Estimated by a model fitted to DFT

K2PdCl4(100) (P4/mmm) covered by BeSe(110) (F-43m) by ML-predicted r²SCAN+rVV10 => work of separation W_sep 0.12 J/m2
ThO2(111) (Fm-3m) covered by La4O4Se3(100) (Amm2) by ML-predicted r²SCAN+rVV10 => work of separation W_sep 0.69 J/m2
Ir2P(100) (Fm-3m) covered by ZrMo2(110) (Fd-3m) by ML-predicted r²SCAN+rVV10 => work of separation W_sep 6.13 J/m2
Tm(0001) (P63/mmc) covered by Pt2B(0001) (P63/mmc) by ML-predicted r²SCAN+rVV10 => work of separation W_sep 4.7 J/m2